Estimates, from a fitted model

The accepted ML-estimated lattice constant a of Gd₅Mg₅Al₁₂Fe₄Ge₆ (space group No. 123) is 9.34 Å.